ML estimates for known or invented materials (not calculations).

1. junction between KxAg1−xSbO3 (x = 0.5) and KTaO3 on a (001) LaAlO3 substrate: an ML model of a dielectric-dependent hybrid + SOC (remark: this method failed a lab check) CBO (KTaO3 relative to K0.5Ag0.5SbO3) 1.87 eV
2. hexagonal WN (10-10)/half-Heusler TaRuSb (110): ML-r2SCAN+rVV10 with HSE06 band edges (remark: this method failed a lab check) electron injection barrier 0.53 eV